Calculated results with some random noise added

formula & case & theory & pair binding energy for Sc$_{\mathrm{Ga}}^{0}$ + V$_{\mathrm{N}}^{1-}$ → (Sc$_{\mathrm{Ga}}$-V$_{\mathrm{N}}$)$^{1-}$ (energy cost of separating the pair) [eV] \\
\hline
GaN & (V$_{\mathrm{N}}$–Sc$_{\mathrm{Ga}}$) defect complex & approximate HSE06 hybrid DFT & 0.77 \\